Estimated by a model fitted to DFT

According to ML-estimated HSE06 hybrid DFT, the chlorine-tin pair (ClO–SnO) in rutile SnO2 (P42/mnm, tetragonal) (remark: shallow levels aren't counted) has a trap level Et − Ev (2+/3+) of 1.73 eV. At the surrogate HSE06 hybrid DFT level, F on N's site next to Y on Ga's site in wurtzite GaN (P63mc) shows a complex binding energy (neutral pair from neutral constituents, positive = bound) of 0.8 eV. According to ML-predicted HSE06 hybrid DFT, the germanium-silicon pair (GeSi–SiO) in sinoite (Si2N2O) (remark: shallow levels aren't counted) has a trap level Et − Ev (4-/2-) of 6.15 eV. According to ML-HSE06 hybrid DFT, the boron-zirconium pair (BIn–ZrIn) in bixbyite In2O3 (remark: shallow levels aren't counted) has a trap level Et − Ev (+/2+) of 0.42 eV. At the ML-HSE06 hybrid DFT level, the fluorine-sodium pair (F_i–Na_i) in wurtzite BeO (P63mc, hexagonal) (remark: shallow levels aren't counted) shows a trap level Et − Ev (+/2+) of 0.37 eV. According to ML-HSE06 hybrid DFT, yttrium interstitial migration in rutile TiO2 (q=+3) has a migration barrier of 1.19 eV. According to surrogate HSE06 hybrid DFT, the gallium-manganese pair (Ga_Hf–Mn_i) in monoclinic HfZrO4 (Pc, monoclinic) (ordered alloy) has a complex binding energy (neutral pair from neutral constituents, positive = bound) of 3.66 eV. According to estimated HSE06 hybrid DFT, the magnesium-iron pair (Mg_Ga–Fe_i) in monoclinic Ga2O3 has a complex binding energy (Fermi level at the conduction band minimum, positive = bound) of 0.25 eV. At the ML-r2SCAN meta-GGA level, diffusion of titanium-site beryllium via titanium vacancies in C54 TiSi2 shows a migration barrier of 3.37 eV. At the ML-HSE06 hybrid DFT level, the iodine-sodium pair (I_O–Na_i) in monoclinic InGaZnO4 (P2/m, monoclinic) (ordered alloy) shows a complex binding energy (I_O^2+ + Na_i^+ ⇌ (I_O-Na_i)^3+, positive = bound) of -0.41 eV. According to ML-HSE06 hybrid DFT, the manganese-oxygen pair (MnAl–ON) in 2H-AlN has a complex binding energy (Fermi level in the middle of the gap, positive = bound) of 1.11 eV. At the estimated HSE06 hybrid DFT level, Au on Ge's site next to C on Si's site in zinc-blende SiGe (F-43m) (an ordered alloy) (remark: shallow levels aren't counted) shows a trap level Et − Ev (0/+) of 0.03 eV. According to estimated HSE06 hybrid DFT, C on O's site next to Hf on Ge's site in alpha-quartz GeO2 (P3121) has a complex binding energy (C_O^3+ + Hf_Ge^0 ⇌ (C_O-Hf_Ge)^3+, positive = bound) of 0.88 eV. According to surrogate HSE06 hybrid DFT, Ga on Si's site next to Ti on Si's site in diamond cubic Si (Fd-3m) has a complex binding energy (Ga_Si^- + Ti_Si^0 + 2 h⁺ ⇌ (Ga_Si-Ti_Si)^+, positive = bound) of 0.42 eV. According to ML-HSE06 hybrid DFT, the manganese-oxygen pair (Mn_i–O_i) in diamond-cubic Ge has a complex binding energy (Fermi level at the conduction band minimum, positive = bound) of 0.53 eV. At the estimated HSE06 hybrid DFT level, the beryllium-sodium pair (Be_C–Na_i) in cubic diamond (C) shows a complex binding energy (Be_C^- + Na_i^+ ⇌ (Be_C-Na_i)^0, positive = bound) of 2.31 eV. At the ML-predicted HSE06 hybrid DFT level, the aluminum-niobium pair (AlZn–NbZn) in wurtzite ZnO (P63mc, hexagonal) (remark: shallow levels aren't counted) shows a trap level Et − Ev (3+/4+) of 1.16 eV. According to estimated HSE06 hybrid DFT, the nitrogen-rhenium pair (NO–ReLa) in rhombohedral perovskite LaAlO3 has a complex binding energy (neutral pair from neutral constituents, positive = bound) of 2.65 eV. According to surrogate r2SCAN meta-GGA, copper interstitial migration in θ-Al2O3 (q=+2) has a migration barrier of 0.26 eV. According to ML-predicted HSE06 hybrid DFT, Cl on N's site next to Sn on B's site in h-BN (P63/mmc) has a complex binding energy (Fermi level in the middle of the gap, positive = bound) of 2.5 eV. According to ML-estimated HSE06 hybrid DFT, the barium-nitrogen pair (Ba_Si–N_i) in alpha-quartz SiO2 (remark: shallow levels aren't counted) has a trap depth Ec − Et (0/+) of 5.92 eV. According to estimated HSE06 hybrid DFT, the arsenic-vacancy pair (AsGa–VGa) in zincblende GaAs (F-43m, cubic) (remark: shallow levels aren't counted) has a trap depth Ec − Et (-/0) of 0.97 eV. According to surrogate HSE06 hybrid DFT, phosphorus interstitial migration in 4H-SiC (q=+1) has a migration barrier of 1.61 eV. At the ML-HSE06 hybrid DFT level, the gallium-nitrogen pair (Ga_Hf–N_i) in tetragonal HfSiO4 (I41/amd, tetragonal) (remark: shallow levels aren't counted) shows a trap level Et − Ev (-/0) of 3.42 eV. At the surrogate HSE06 hybrid DFT level, the lutetium-niobium pair (LuY–NbY) in C-type Y2O3 (remark: shallow levels aren't counted) shows a trap level Et − Ev (+/2+) of 3.51 eV. At the ML-predicted HSE06 hybrid DFT level, copper interstitial migration in orthorhombic YF3 (q=0) shows a migration barrier of 0.62 eV. According to ML-estimated HSE06 hybrid DFT, the sodium-antimony pair (NaSn–SbSn) in tetragonal SnO has a complex binding energy (neutral pair from neutral constituents, positive = bound) of 0.9 eV. At the surrogate HSE06 hybrid DFT level, In on La's site next to W on La's site in hexagonal La2O3 (P-3m1) (remark: shallow levels aren't counted) shows a trap level Et − Ev (4-/3-) of 4.94 eV. At the ML-predicted HSE06 hybrid DFT level, the tantalum-zirconium pair (TaSi–ZrSi) in β-Si3N4 (remark: shallow levels aren't counted) shows a trap level Et − Ev (-/0) of 3.99 eV. At the ML-predicted HSE06 hybrid DFT level, the manganese-nickel pair (Mn_i–Ni_i) in periclase (MgO) shows a complex binding energy (neutral pair from neutral constituents, positive = bound) of 0.55 eV. According to surrogate r2SCAN meta-GGA, Ge migration by the interstitial mechanism in ZnSe (F-43m) (zinc-blende, charge -2) has a migration barrier of 1 eV. According to surrogate HSE06 hybrid DFT, Ti on Hf's site next to interstitial Na in monoclinic HfO2 (P21/c) has a complex binding energy (neutral pair from neutral constituents, positive = bound) of 2.52 eV.